Surrogate-model predictions

Compound; Functional; Remark; Work of separation [J/m²]
Cu(001) on TiSi2(001) (C49 structure); ML-r2SCAN+rVV10; this method has passed no lab check, and failed one on pairs that react; 2.98
cubic Na2Se (111) on rhombohedral LiTaO3 (11-20); ML-r2SCAN+rVV10; -; 0.48
D0a TaNi3 (001) on tetragonal Nb3B2 (100); ML-r2SCAN+rVV10; -; 4.94
tetragonal V5Si3 (100) on α-V3S (100); ML-r2SCAN+rVV10; -; 5.17
CsCl-type TmTl (100) on cubic Nb3Sn (100); ML-r2SCAN+rVV10; -; 3.08
L12 ThRh3 (110) on tetragonal MnPd (001); ML-r2SCAN+rVV10; -; 4.61
orthorhombic YGe (001) on hexagonal SrAgP (10-10); ML-r2SCAN+rVV10; this method failed a lab check: work of separation; 1.15
Al(111) on In2O3(110) (bixbyite structure); ML-r2SCAN+rVV10; this method failed a lab check: a work of adhesion's change between two substrates; 1.97